Estimates, from a fitted model

compound | ML-estimated Debye characteristic temperature [K]
Gd3LuSi6Ru7, 330
Zn2K3SbO6, 380
InAgSm, 230
GdFeS, 300
AuAlNb, 310
CoTi2P, 510
RbNi2S2, 230
I4/mmm SrCu2Bi2, 170
CaGe2B2O8, 560
Cu2BaGeO2Se2, 260
MnSr2Sb2, 220
EuPd3Si0.16B0.16, 230
Na0.03Li0.27TaS2, 250
Fe5Co3B2, 480
NiRu2C, 430
Pd0.91Mo0.09, 290